Machine-learned estimates follow: all values approximate what the named method would give, and none is a calculation or measurement. Some random noise has been added.

The entry for the complex formed when an extra Mn atom between lattice sites joins the TeV complex in elemental silicon-I records the ML-estimated hybrid DFT (HSE06) interstitial detachment energy (cost of moving the added interstitial far from the cluster, all species neutral) as 2.8 eV.
For the E_bind (energy cost of separating the pair) for neutral defects of an In substitutional on Si adjacent to the Ge vacancy (In_Si–V_Ge) in zincblende Si0.5Ge0.5 (alloy in an ordered configuration), ML-estimated hybrid DFT (HSE06) yields about 1.41 eV.
Q: What is the ML-estimated hybrid DFT (HSE06) E_bind for neutral pair from neutral constituents (isolated defects minus complex) for a pair made of interstitial copper and zirconium at a substitutional site in Ge? A: 2.42 eV.
Result for a pair made of substitutional Bi on the Si site and substitutional Na on the Ge site in zincblende SiGe (F4̄3m, #216, chemically ordered alloy), ML-estimated hybrid DFT (HSE06) level, binding energy (positive if they attract) (between neutral defects): 2.6 eV.
Within ML-estimated hybrid DFT (HSE06), the binding energy for neutral pair from neutral constituents (energy cost of separating the pair) for a complex of Nb in an interstitial position and Cu replacing Si (Nb_i–Cu_Si) in zinc-blende SiGe (an ordered alloy) comes to about 2.89 eV.
ML-estimated hybrid DFT (HSE06) puts the E_bind for neutral pair from neutral constituents (positive means attraction) for the gold–iron complex (Au_{Ge}–Fe_{i}) in zinc-blende Si0.5Ge0.5 (F-43m, #216, chemically ordered alloy) at 1.33 eV.
System: a single Se3GaV defect in Ge (germanium); functional: ML-estimated hybrid DFT (HSE06); overall cluster binding energy (all species neutral, positive when more stable than the fully separated parts): about 6.95 eV.
